# ML estimates

With ML-r2SCAN+D3, we obtain for Zn0.27As0.23Te0.5 glass (remark: a learned potential made the glass) an estimated energy gap excluding band tails of 1.27 eV.

With ML-r2SCAN+rVV10, we obtain for C9H8Hf2O7Ru (space group P-1) an electron band mass of 6.9 m₀.